Predictions of a model fitted to DFT for known or invented materials.

ML-r2SCAN run on Mn4Ca5 (#12) finished: second-order elastic constant C11 = 50 GPa
ML-r2SCAN run on Gd2Y3AlN6 (C2/m) finished: second-order elastic constant C11 = 323 GPa
ML-r2SCAN run on Y5Sc5In6 (Amm2) finished: second-order elastic constant C11 = 109 GPa
ML-r2SCAN run on GeMnO2 (#53) finished: second-order elastic constant C11 = 120 GPa
ML-r2SCAN run on KGe3NbS9 (P-6c2) finished: second-order elastic constant C11 = 39 GPa
ML-r2SCAN run on Pd2Ir6Fe4Al3Mn3 (#123) finished: second-order elastic constant C11 = 355 GPa
ML-r2SCAN run on In2La2Sr2N (#141) finished: second-order elastic constant C11 = 86 GPa
ML-r2SCAN run on Ni12ZnAlTa2 (#6) finished: second-order elastic constant C11 = 349 GPa
ML-r2SCAN run on Ga2Mo2Al (#164) finished: second-order elastic constant C11 = 264 GPa
ML-r2SCAN run on PtCuCa (#74) finished: second-order elastic constant C11 = 176 GPa
ML-r2SCAN run on Al3Ga2IrY3 (#189) finished: second-order elastic constant C11 = 170 GPa
ML-r2SCAN run on Ti8In3Ga4Cu8SnPd8 (P-4m2) finished: second-order elastic constant C11 = 234 GPa
ML-r2SCAN run on In2Ca (#191) finished: second-order elastic constant C11 = 92 GPa
ML-r²SCAN+rVV10 run on Mg2BSe4 (#11) finished: second-order elastic constant C11 = 75 GPa
ML-r2SCAN run on Bi3ZnSr4O12 (#229) finished: second-order elastic constant C11 = 231 GPa
ML-r2SCAN run on SrYGa2 (P4/mmm) finished: second-order elastic constant C11 = 68 GPa
ML-r2SCAN run on PdGe2 (#64) finished: second-order elastic constant C11 = 163 GPa
ML-r2SCAN run on BiMn4Sr (#216) finished: second-order elastic constant C11 = 77 GPa
ML-r²SCAN+rVV10 and r²SCAN run on Ca2ZnBi2 (Cmc21) finished: second-order elastic constant C11 = 92 GPa
ML-r²SCAN+rVV10 run on Mo4Sn3Rb2As9 (#8) finished: second-order elastic constant C11 = 97 GPa
ML-r2SCAN run on Gd10As3Te3 (#189) finished: second-order elastic constant C11 = 121 GPa
ML-r2SCAN run on Ca3MgZn4GaAu13 (R-3m) finished: second-order elastic constant C11 = 128 GPa
ML-r2SCAN run on Pt6PdW (#123) finished: second-order elastic constant C11 = 369 GPa
ML-r2SCAN run on GaNd2SiTe2 (#123) finished: second-order elastic constant C11 = 112 GPa
ML-r2SCAN run on In3Ni4Ge (#25) finished: second-order elastic constant C11 = 181 GPa
ML-r2SCAN run on Pd2ScAs (Cmcm) finished: second-order elastic constant C11 = 180 GPa
ML-r2SCAN run on In6RhCa (#122) finished: second-order elastic constant C11 = 86 GPa
ML-r2SCAN run on AlZnCo2Ni2Ti2 (#115) finished: second-order elastic constant C11 = 326 GPa
ML-r2SCAN run on Ga2ZnSc2 (#12) finished: second-order elastic constant C11 = 161 GPa
ML-r²SCAN+rVV10 run on CdHgAsCl (#51) finished: second-order elastic constant C11 = 46 GPa
ML-r2SCAN run on Ni12Be3Sc8Li (#194) finished: second-order elastic constant C11 = 209 GPa
ML-r2SCAN run on Al9Mg7LaSr7 (#35) finished: second-order elastic constant C11 = 72 GPa